{"formula": "MoAu5", "sg": "Cmmm, #65", "xc": "ML-r²SCAN", "solar absorptance at zero transmittance [%]": 36}
{"formula": "Y3RhGe3", "sg": "C2/m, #12", "xc": "ML-r²SCAN", "solar absorptance at zero transmittance [%]": 52}
{"formula": "ThScSr2", "sg": "P4/mmm", "xc": "ML-r²SCAN", "solar absorptance at zero transmittance [%]": 39}
{"formula": "Sc2CuB2Pd7", "sg": "R-3m", "xc": "ML-r²SCAN", "solar absorptance at zero transmittance [%]": 40}
{"formula": "Hf6ON2", "sg": "P-31m, #162", "xc": "ML-r²SCAN", "solar absorptance at zero transmittance [%]": 53}
{"formula": "ordered Ga0.5Al0.5Ni", "sg": "Fm-3m, #225", "xc": "ML-r²SCAN", "solar absorptance at zero transmittance [%]": 38}
{"formula": "MgIn", "sg": "P4/mmm", "xc": "ML-r²SCAN", "solar absorptance at zero transmittance [%]": 18}
{"formula": "La2CaSi6", "sg": "P6/mmm", "xc": "ML-r²SCAN", "solar absorptance at zero transmittance [%]": 32}
{"formula": "Y2Ni3Ge", "sg": "R-3m, #166", "xc": "ML-r²SCAN", "solar absorptance at zero transmittance [%]": 40}
{"formula": "Ti12CoNi2Bi8Sb2", "sg": "C2, #5", "xc": "ML-r²SCAN", "solar absorptance at zero transmittance [%]": 48}
{"formula": "Sc2Rh2Ga3Pb", "sg": "I4mm, #107", "xc": "ML-r²SCAN", "solar absorptance at zero transmittance [%]": 43}
{"formula": "CaHf4Se8", "sg": "R-3m, #166", "xc": "ML-r2SCAN+rVV10", "solar absorptance at zero transmittance [%]": 64}